Estimates, from a fitted model

# ML-estimated band gap E_g [eV]; ML-estimated θ_D [K]; ML-estimated thermal expansion coefficient [10⁻⁶ K⁻¹]
DyIn₂.₇Al₀.₃S₆ 1.61 270 12.7
Eu₀.₄Y₀.₆F₃ [P3̄c1] 4.77 370 12.7
LiBiSe2 0.21 200 21.8
CuInS₁.₈₅Se₀.₁₅ [I4̄2d] 1.40 270 8.7
BPSSe₃ 2.34 190 16.7
CuLu₂S₄ 1.56 250 8.7
Na₃O₃₅Sb₅Te₇ 3.40 420 10.5
Bi2SN2O11 3.77 250 20.2
Co₄I₂O₁₂SrTe₄ 2.85 260 14.3
Br₃N [R3̄] 2.72 120 36.1
Ba₃O₄ 3.10 260 16.0
Li₂Na₄O₁₆Te₃W₂ 3.90 330 22.3
Ag₂CdS₄Sn [I222] 1.88 200 5.2
AgRbS 2.07 180 27.8
Y₂.₉La₀.₁GaO₆ 5.45 480 10.1
CoSnGeS4 1.43 260 12.7